compound; space group; case; method; remark; result
largely disordered HfPt/a-Al2O3; -; -; ML-r2SCAN; a learned potential made the glass; rigid work of separation 3.83 J m⁻²
Mn5SnSe2; I4/mmm; -; ML-r2SCAN+rVV10; -; ω_p 2.20 eV
cubic Xe(100)/tetragonal AgAlSe2(110) heterointerface; -; -; ML-r2SCAN+rVV10 with HSE06 band edges; -; valence band offset (Xe relative to AgAlSe2) -1.78 eV
orthorhombic PtGe(101) on top of fcc Pt(111); -; -; ML-r2SCAN+rVV10; this method failed a lab check; W_sep 3.42 J m⁻²
orthorhombic TiFeAl; Cmcm; (170)-oriented surface; ML-r2SCAN; -; surface energy γ 2.12 J m⁻²
V5S6; P63/mcm; (10-10) surface; ML-PBEsol; -; surface energy γ 1.34 J m⁻²
triclinic Sc2Cu2SnS5; P-1; -; ML-GW (G₀W₀@r2SCAN); -; predicted E_gap 1.51 eV
amorphous Si58La25Al17 oxynitride with 35% N; -; -; ML-r2SCAN with HSE06's shift; "a learned potential made the glass; this method failed a lab check"; predicted optical band gap E_g from the Tauc plot 4.80 eV
KWSbO6; Ima2; -; ML-r2SCAN; -; ion-clamped dielectric constant 3.82
hexagonal MoTe2; P63/mmc; pair of Mo_Te and Te_Mo antisite defects, charge: 0; ML-r2SCAN+rVV10; -; antisite pair formation energy (nearby sites) 6.40 eV
monoclinic Ti9Ni6Sb8Ir4Pt3; C2/c; Zn dopant on a Ti site (Zn_Ti); ML-HSE06; further charges may be stable; (-/0) charge transition level above the VBM 0.14 eV
tetragonal La6ZnN2; I4/mmm; neutral N vacancy (V_N), μ_N at the N-rich limit; ML-r2SCAN; -; formation energy 3.49 eV
junction between In0.375Ga0.625As0.875Sb0.125 and Al0.125In0.875P, (001) orientation, at the in-plane lattice constant of GaAs; -; -; ML-HSE06 with spin–orbit coupling; this method failed a lab check; conduction band offset (In0.875Al0.125P relative to In0.375Ga0.625As0.875Sb0.125) 0.35 eV
orthorhombic Mg2Al2Zn3Ag; Pna21; -; ML-r2SCAN; -; shear modulus μ 31.8 GPa
W/a-ZrO2; -; -; ML-r2SCAN; a learned potential made the glass; rigid work of separation 3.20 J m⁻²
amorphous Si0.84Ti0.16OxNy (N/(N+O) = 0.19); -; -; ML-r2SCAN; a learned potential made the glass; E_form -2.52 eV per atom
Fm-3m PbS(110) on I41/amd LuPO4(110); -; -; ML-r2SCAN+rVV10 with HSE06 band edges; -; valence band offset (PbS relative to LuPO4) 3.90 eV
cubic Cu; Fm-3m; isolated Ru solute atom; ML-r2SCAN; -; solution energy E_sol (elemental solute reference) 1.06 eV
amorphous Sn0.49Zn0.29Hf0.22O1.71; -; -; ML-r2SCAN+rVV10; a learned potential made the glass; mass density 7.10 g/cm3
hexagonal BN(0001) contacted by orthorhombic RuB2(100); -; -; ML-r2SCAN+rVV10 with HSE06 band edges; this method failed a lab check; Schottky barrier to the conduction band 3.36 eV
monoclinic Ga8Si3GeO20; P21; (10-1)-oriented surface, from the bulk band edges; ML-r2SCAN; -; VBM depth below vacuum 8.49 eV
hexagonal Sr2CaNb4O8Te; P63/mmc; -; ML-r2SCAN; -; electron effective mass 1.48 m_0
C3GaSi5; Fdd2; (113) surface; ML-r2SCAN; -; E_ads(H) from r2SCAN -0.93 eV
orthorhombic Zr2N2S; Immm; Sb dopant on a S site (Sb_S); ML-HSE06; further charges may be stable; (0/+) charge transition level above the VBM 0.81 eV
junction between BaTiO3 and BiLuO3, (001) orientation, at the in-plane lattice constant of KTaO3; -; -; an ML model of a dielectric-dependent hybrid with spin–orbit coupling; this method failed a lab check; valence band offset (BaTiO3 relative to BiLuO3) -0.93 eV
La4MgGe3Te12; P-1; neutral Te vacancy, Te-rich; ML-r2SCAN; -; formation energy 0.92 eV
monoclinic Sn2SiO4; P2; -; ML-r2SCAN+rVV10; -; hole effective mass 1.29 m_0
Rh with Zr in solid solution (750 K); -; -; ML-r2SCAN; -; grain boundary segregation free energy -0.54 eV
tetragonal BaHfZnO4; I4/mcm; -; ML-DD-r2SCANH with spin-orbit coupling; -; predicted E_gap 5.36 eV
rhombohedral Sr2MnNbTe6; R-3m; -; ML-r2SCAN; -; E_form -0.97 eV per atom
tetragonal YIr2P; I41/amd; -; ML-r2SCAN; -; ρ(300 K) 75 micro-ohm cm
YSc2W3Cl3O12; P-6m2; -; ML-DD-r2SCANH with spin-orbit coupling; -; predicted E_gap 5.34 eV